Machine-learning estimates, not calculations

With surrogate HSE06, we obtain for the Re_W-Zn_W pair in tungstenite (WS2) in P63/mmc a fixed-charge binding energy (q = 0) of 0.72 eV.
With ML-estimated HSE06, we obtain for the Mg_C-Zn_C complex in diamond (C) a binding energy (positive if they attract) (Mg_C(+1) + Zn_C(0) → Mg_C–Zn_C(+1)) of 6.29 eV.
With estimated HSE06, we obtain for Mg on the Ga sublattice in the first coordination shell of substitutional I on the O site in monoclinic Ga2O3 a fixed-charge binding energy (q = +2) of 1.44 eV.
Calculations on the first-neighbour pair formed by interstitial C and the Mg_Hf substitutional defect in hafnon (HfSiO4) with surrogate HSE06 yield an equilibrium binding energy at mid-gap of 2.14 eV.